# Approximate values from a learned model for possibly hypothetical materials

At the ML-DFT (r2SCAN) level, ZnNiAgIn (F-43m) shows a C44 of 65.7 GPa. At the ML-hybrid DFT (HSE06) level, In2Zn3K2Sb3Cl27 (P-1) shows an electronic part of the polarisability (α_el) of 79 Å³ per formula unit. At the ML-DFT (r2SCAN) level, Sc2C3N6 (C2/m) shows a vibrational free energy F_vib at T = 298 K of 96 meV per atom. At the ML-DFT (r2SCAN) level, Ag2CaGeAs (I4mm) shows a mean sound speed of 2.47 km/s.